Rough figures, taken from calculations and perturbed at random.

Estimated complex binding energy (B_Ge′ + V_Ge′ → (B_Ge–V_Ge)′′, > 0 is attractive) for a defect pair of a boron atom occupying a germanium lattice site and the germanium vacancy in zinc-blende Si0.5Ge0.5 (chemically ordered alloy) (remark: B_Ge–v_Ge(-2) can rearrange into a lower defect; v_Ge(-1) can rearrange into a lower defect) (approximate DFT-r2SCAN): -0.18 eV.
We report the approximate DFT-HSE06 complex binding energy (neutral pair from neutral constituents, > 0 is attractive) for Al on Zr's site next to Mg on Zr's site in monoclinic ZrO2 (P21/c) (remark: the host may rearrange around Al_Zr–Mg_Zr(0)) as about 1.2 eV.
Property: energy barrier for three-dimensional migration; system: B_i diffusion in zinc-blende indium phosphide (F-43m, q = +1); approximate DFT-HSE06 value: 0.91 eV.
As for F on O's site next to a vacancy of Sn in rutile SnO2 (P42/mnm) (remark: F_O–v_Sn can rearrange into a lower defect; v_Sn(-4) may not be converged; v_Sn can rearrange into a lower defect), the complex binding energy (F_O• + V_Sn′′′′ → (F_O–V_Sn)′′′, > 0 is attractive) with approximate DFT-r2SCAN comes out at 3.27 eV.
For 3C-SiC (110) with a TiB overlayer (remark: this method failed its lab check), approximate r2SCAN with HSE06 band edges gives the p-type SBH as about 2.32 eV.
